Values estimated by a neural network for materials that may not exist (not simulated directly):

[ML-r2SCAN meta-GGA] a-In31.4Ga7.6Zn1.2O59.8 (remark: a learned potential made the glass): DC dielectric constant = 15.4
[ML-r2SCAN meta-GGA] NdPdPt (Cmcm): plasma frequency = 4.04 eV